Values estimated by a neural network for materials that may not exist (not first-principles results).

| compound | space group | case | functional | remark | result |
|---|---|---|---|---|---|
| monoclinic Bi₂Te₃ | C2/m | Hᵢ | ML-HSE06 | further charges may be stable | ε(+1/0) − Ev 0.54 eV |
| Ca5Bi3 | P63/mcm | - | ML-r²SCAN+rVV10 | - | bulk elastic modulus 36.7 GPa |
| PbZrO3 | Pbam | V on Pb's site | ML-r²SCAN with HSE06 band edges | further charges may be stable | ε(0/-1) − Ev 3.54 eV |
| junction between Si₁₋ₓGeₓ (x = 0.96875) and Si₁₋ₓGeₓ (x = 0.375) (substrate: Si₀.₅Ge₀.₅(110)) | - | - | ML-HSE06 + spin-orbit coupling | this method failed a lab check | valence band offset of Si₀.₀₃₁₂₅Ge₀.₉₆₈₇₅ with respect to Si₀.₆₂₅Ge₀.₃₇₅ 0.58 eV |
| tetragonal ZnIn₂SnP₄ | I-42m | Li_{Zn} | ML-HSE06 | further charges may be stable | ε(0/-1) − Ev 0.02 eV |
| amorphous lanthanum yttrium strontium oxynitride (La₀.₅₇Y₀.₂₄Sr₀.₁₉O₀.₁₄₈N₀.₈₃₈) | - | - | ML-r²SCAN+rVV10 | a learned potential made the glass | E 57 GPa |
| cubic MgS | P-43m | Ptᵢ | an ML model of the study of a defect (r²SCAN+rVV10, against HSE06's band edges) | further charges may be stable | defect formation energy at mid-gap under the most favorable growth conditions 3.10 eV |
| Zr4ScAu | I422 | - | ML-r²SCAN | - | intrinsic resistivity at 300 K 111 μΩ·cm |
| trigonal NiTe₂ (0001) contact on cubic Li₃Sb (100) | - | - | ML-r²SCAN+rVV10 with HSE06 band edges | this method failed a lab check | n-type Schottky barrier 1.16 eV |
| tetragonal PbLa₂S₄ | I-42d | - | ML-r²SCAN+rVV10, without spin-orbit coupling, averaged at 300 K | - | average hole effective mass 1.22 mₑ |
| Ir in the Ni matrix (T = 450 K) | - | - | ML-r²SCAN | - | Gibbs free energy of grain boundary segregation -0.22 eV |
| amorphous silicon aluminum yttrium oxynitride (Si₀.₆Al₀.₃Y₀.₁O₁.₀₉₆N₀.₄₇) | - | - | ML-r²SCAN+rVV10 | a learned potential made the glass | E 135 GPa |
| a-Sb–Te–Se (31 at.% Sb, 56 at.% Te and 13 at.% Se) | - | - | ML-r²SCAN+rVV10 | a learned potential made the glass | E_form -0.01 eV/atom |
| Ti3Hf on amorphous HfSiO4 | - | - | ML-r²SCAN | a learned potential made the glass | work per unit area to separate the interface without relaxation 3.27 J/m2 |
| InAs/a-Si₂Ta₂O₉ interface | - | - | ML-r²SCAN with hybrid band edges | a learned potential made the glass; this method failed a lab check | electron tunneling barrier 3.12 eV |
| Ba4SiTe2 | I-42d | - | ML-r²SCAN | - | E_f -1.37 eV/atom |
| triclinic Pt₇CO₁₆ | P1 | O diffusion via vacancies, ion charge: -2, path: the easiest | ML-HSE06 on a learned potential's paths | - | diffusion barrier 2.14 eV |
| trigonal Li₂CaSe₂ | P-3m1 | - | ML-r²SCAN+rVV10 | - | CBM effective mass 0.53 mₑ |
| CoMnIn2O6 | P21/c | - | ML-PBEsol+U, on the structure from r²SCAN+U | - | high-frequency dielectric constant ε∞ 7.98 |
| Sr0.5Pb0.5Hf0.25Ti0.75O3/LaScO3 on PbZr0.25Sn0.75O3(001) | - | - | an ML model of a dielectric-dependent hybrid + spin-orbit coupling | this method failed a lab check | valence band offset of Sr₀.₅Pb₀.₅Hf₀.₂₅Ti₀.₇₅O₃ with respect to LaScO₃ 0.84 eV |
| K2GaAlTe4 | I-42m | K on Ga's site | ML-HSE06 | further charges may be stable | ε(0/-1) − Ev 0.59 eV |
| cubic SnSi | F-43m | (211) surface plane | ML-r²SCAN+rVV10 | - | specific surface energy 1.11 J/m2 |
| triclinic Ba₂Sr₂Rh₈V₇SiO₃₂ | P1 | - | ML-r²SCAN+U | - | estimated bandgap 0.48 eV |
| Cs3Y6GaSe3O9 | P21/c | at 300 K | ML-r²SCAN | - | κL (isotopically pure) 2.04 W m⁻¹ K⁻¹ |
| hexagonal SrTi₄O₉ | P-6c2 | V_{Sr}, in the growth that favours it most | ML-r²SCAN with HSE06 band edges | further charges may be stable | formation energy with the Fermi level at midgap 1.62 eV |
| rhombohedral Sr₄RuO₆ | R-3c | Ru_{Sr} | ML-r²SCAN with HSE06 band edges | further charges may be stable | ε(0/-1) − Ev 1.64 eV |
| Y3Ir7Pd4 | R-3m | (0001) surface | ML-r²SCAN | - | energy of oxygen adsorption with the regularized-restored SCAN (r²SCAN) functional -0.49 eV |
| triclinic SrCuZn₂Br₈ | P-1 | - | ML-r²SCAN | - | hole effective mass mp* 4.4 mₑ |
| Ag3Sr on amorphous ZrO2 | - | - | ML-r²SCAN | a learned potential made the glass; this method failed a lab check | effective work function 3.56 eV |
| orthorhombic P₃ZnN | Cmcm | (010) surface plane | ML-r²SCAN | - | vacuum work function 4.79 eV |
| BaSb/a-HfO₂ | - | - | ML-r²SCAN | a learned potential made the glass; this method failed a lab check | effective work function 3.43 eV |
| tetragonal Rh₂VAl | P4/mmm | Al_Rh–Rh_Al double antisite, charge: 0 | ML-r²SCAN | - | close anti-site pair energy 1.64 eV |